compound	space group	case	method	remark	result
In$_x$Ga$_{1-x}$Sb (x = 0.125)/InP, (001) orientation, at the in-plane lattice constant of Al$_{0.5625}$Ga$_{0.4375}$Sb	-	-	ML-HSE06+SOC	this method failed a lab check	electron barrier from the first layer into the second -0.33 eV
Ti$_5$N$_2$	No. 15	(510) surface	ML-r²SCAN	-	surface energy 2.35 J/m2
YMgNpO$_6$	No. 163	(10$\bar{1}$2) surface	ML-r²SCAN	-	surface energy 0.88 J/m2
Ba$_x$Sr$_{1-x}$HfO$_3$ (x = 0.5)/Sr$_x$Ca$_{1-x}$HfO$_3$ (x = 0.5), (001) orientation, at the in-plane lattice constant of PbSnO$_3$	-	-	an ML model of a dielectric-dependent hybrid+SOC	this method failed a lab check	hole barrier from the first layer into the second 0.01 eV
CaPtO$_3$(110) on a Bi$_2$O$_2$Se(103) substrate	-	-	ML-r2SCAN+rVV10	this method failed a lab check	work of separation 1.70 J/m²
CaAl4O7	C2/c	Al and Ca on each other's sites, charge: 0	ML-r²SCAN	-	energy to exchange two nearby atoms 3.93 eV
AcNiC$_2$	No. 146	neutral $\mathrm{V_{Ac}}$ center, Ac-rich	ML-r²SCAN	-	formation energy 2.92 eV
Hf$_2$Mg$_7$Co$_{21}$Si$_4$N$_5$	No. 1	-	ML-r²SCAN	-	plasma frequency 1.26 eV
melt-quenched amorphous 84Al$_2$O$_3$–16Y$_2$O$_3$ (mol%)	-	-	ML-r2SCAN+rVV10	a learned potential made the glass	Young's modulus 143 GPa
YMoO$_4$	No. 15	migration of the Y vacancy, ion charge: 3, path: the easiest	ML-r2SCAN+U on a learned potential's paths	-	migration barrier 2.89 eV
1L WSe$_2$/Al$_2$Ba$_2$O$_5$ interface	-	-	ML-r2SCAN with hybrid band edges	a learned potential made the glass; this method failed a lab check	electron barrier 2.77 eV
YIn$_3$ contact on GaAs(100)	-	-	ML-r2SCAN with HSE06 band edges	this method failed a lab check	electron barrier 0.27 eV
LiAu$_2$Ge	No. 139	(112) surface	ML-RPBE	-	adsorption energy of CH3 by RPBE 0.98 eV
Mn$_3$SnTe$_4$Pt$_9$	No. 25	(121) surface	an ML model of the study of adsorption in HSE06+D4 (starting from r2SCAN+rVV10's structures)	-	adsorption energy of H by HSE06+D4 -0.59 eV
double-layer GeS	-	-	ML-r2SCAN+rVV10	this method failed a lab check	work of separation 0.461 J/m²
amorphous silicon niobium calcium oxynitride (Nb/(Si+Nb+Ca) = 0.17, Ca/(Si+Nb+Ca) = 0.11, N/(N+O) = 0.62)	-	-	ML-r2SCAN+rVV10	a learned potential made the glass	density 3.37 g/cm³